- NaInGe [F-43m, No. 216]: ML-r²SCAN, quasi-harmonic to first order mean linear thermal expansion at 300 K by r2SCAN 18.9 10⁻⁶/K